These calculated values have been blurred a little, so none is exact.

Property: association energy (positive means attraction) for Fermi energy at mid-gap; system: the As–O complex (As$_{\mathrm{Ge}}$–O$_{\mathrm{i}}$) in α-germanium; approximate hybrid DFT (HSE06) value: about 0.23 eV.
As for the N–P complex (N$_{\mathrm{O}}$–P$_{\mathrm{Ge}}$) in hexagonal germanium oxide, the association energy (positive means attraction) for N$_{\mathrm{O}}^{+}$ + P$_{\mathrm{Ge}}^{+}$ ⇌ (N$_{\mathrm{O}}$-P$_{\mathrm{Ge}}$)$^{2+}$ with approximate hybrid DFT (HSE06) comes out at about -1.37 eV.
Within approximate hybrid DFT (HSE06), the association energy (positive means attraction) for Zr$_{\mathrm{Hf}}^{0}$ + F$_{\mathrm{i}}^{+}$ ⇌ (Zr$_{\mathrm{Hf}}$-F$_{\mathrm{i}}$)$^{+}$ for the Zr–F complex (Zr$_{\mathrm{Hf}}$–F$_{\mathrm{i}}$) in monoclinic hafnium dioxide (remark: Zr_Hf–F_i(+1) can rearrange into a lower defect; Zr_Hf–F_i can rearrange into a lower defect; F_i(+1) can rearrange into a lower defect; F_i can rearrange into a lower defect) comes to about -0.16 eV.
Our approximate hybrid DFT (HSE06) estimate of the association energy (positive means attraction) for Fermi energy at mid-gap for the Li–H complex (Li$_{\mathrm{Ga}}$–H$_{\mathrm{i}}$) in beta-gallia (C2/m) is about 1.46 eV.
Next is Si on Ge's site next to Si on Ge's site in rutile GeO2 (P42/mnm), where approximate hybrid DFT (HSE06) puts the association energy (positive means attraction) for Fermi energy at the conduction band edge at -0.04 eV.
For the In–Sb complex (In$_{\mathrm{Sn}}$–Sb$_{\mathrm{Sn}}$) in rutile stannic oxide (P4$_2$/mnm), the association energy (positive means attraction) for Fermi energy at the valence band edge at the approximate hybrid DFT (HSE06) level of theory is about 0.3 eV.
Going by approximate PBE0, the association energy (positive means attraction) for Al$_{\mathrm{Zr}}^{-}$ + Vac$_{\mathrm{O}}^{2-}$ ⇌ (Al$_{\mathrm{Zr}}$-Vac$_{\mathrm{O}}$)$^{3-}$ for the Al–vacancy complex (Al$_{\mathrm{Zr}}$–Vac$_{\mathrm{O}}$) in ordered Hf$_{0.5}$Zr$_{0.5}$O$_2$ (Pc, ordered mixed crystal) should be about -0.80 eV.
Evaluating the association energy (positive means attraction) for C$_{\mathrm{O}}^{3+}$ + Si$_{\mathrm{Zr}}^{0}$ ⇌ (C$_{\mathrm{O}}$-Si$_{\mathrm{Zr}}$)$^{3+}$ for the C–Si complex (C$_{\mathrm{O}}$–Si$_{\mathrm{Zr}}$) in m-zirconium oxide with approximate PBE0 gives about 2.69 eV.
As for Sc on Ga's site next to Sc on Ga's site in wurtzite GaN (P63mc), the association energy (positive means attraction) for Fermi energy at the conduction band edge with approximate hybrid DFT (HSE06) comes out at 0.06 eV.
The entry for the Si–H complex (Si$_{\mathrm{In}}$–H$_{\mathrm{i}}$) in CuAu-I ordered In$_{0.5}$Ga$_{0.5}$As (P$\bar{4}$m2, ordered mixed crystal) records the approximate hybrid DFT (HSE06) association energy (positive means attraction) for Si$_{\mathrm{In}}^{+}$ + H$_{\mathrm{i}}^{+}$ + 2 e⁻ ⇌ (Si$_{\mathrm{In}}$-H$_{\mathrm{i}}$)$^{0}$ as about 0.4 eV.
For reference, the approximate hybrid DFT (HSE06) association energy (positive means attraction) for Fermi energy at the valence band edge for Bi on Ge's site next to Bi on Ge's site in diamond-cubic Ge (Fd-3m) is about -0.61 eV.
Within approximate hybrid DFT (HSE06), the association energy (positive means attraction) for Fermi energy at mid-gap for Ga on Zr's site next to Si on Zr's site in monoclinic ZrO2 (P21/c) comes to 0.19 eV.
Within the approximate hybrid DFT (HSE06) approximation, the association energy (positive means attraction) for Fermi energy at mid-gap for the As–In complex (As$_{\mathrm{Si}}$–In$_{\mathrm{Si}}$) in elemental silicon-I takes the value 0.9 eV.
With exchange and correlation described by approximate hybrid DFT (HSE06), the association energy (positive means attraction) for Hf$_{\mathrm{Al}}^{+}$ + Zr$_{\mathrm{Al}}^{0}$ ⇌ (Hf$_{\mathrm{Al}}$-Zr$_{\mathrm{Al}}$)$^{+}$ for the Hf–Zr complex (Hf$_{\mathrm{Al}}$–Zr$_{\mathrm{Al}}$) in 2H-aluminium nitride is 0.43 eV.
The table lists the approximate hybrid DFT (HSE06) association energy (positive means attraction) for Fermi energy at the valence band edge for the Al–Al complex (Al$_{\mathrm{Zn}}$–Al$_{\mathrm{Zn}}$) in ZnTe (zinc telluride) (F$\bar{4}$3m) as -0.02 eV.
In the approximate hybrid DFT (HSE06) description of the C–Sr complex (C$_{\mathrm{O}}$–Sr$_{\mathrm{Hf}}$) in HfO$_2$ (hafnium dioxide) (Pca2$_1$) (remark: C_O–Sr_Hf(+4) has rearranged away from the named sites; C_O–Sr_Hf(+4) may not be converged; the host may rearrange around C_O(+6); C_O(+6) may not be converged), the association energy (positive means attraction) for C$_{\mathrm{O}}^{6+}$ + Sr$_{\mathrm{Hf}}^{2-}$ ⇌ (C$_{\mathrm{O}}$-Sr$_{\mathrm{Hf}}$)$^{4+}$ is 2.6 eV.
For the Ge–N complex (Ge$_{\mathrm{La}}$–N$_{\mathrm{O}}$) in hexagonal lanthanum(III) oxide (P$\bar{3}$m1) (remark: the host may rearrange around Ge_La–N_O(-2)), the association energy (positive means attraction) for Ge$_{\mathrm{La}}^{-}$ + N$_{\mathrm{O}}^{-}$ ⇌ (Ge$_{\mathrm{La}}$-N$_{\mathrm{O}}$)$^{2-}$ at the approximate PBE0 level of theory is about 0.34 eV.
If approximate hybrid DFT (HSE06) is used for the Mg–Mn complex (Mg$_{\mathrm{Ga}}$–Mn$_{\mathrm{Ga}}$) in wurtzite gallium(III) nitride (P6$_3$mc), the resulting association energy (positive means attraction) for Mg$_{\mathrm{Ga}}^{-}$ + Mn$_{\mathrm{Ga}}^{+}$ ⇌ (Mg$_{\mathrm{Ga}}$-Mn$_{\mathrm{Ga}}$)$^{0}$ is 0.73 eV.
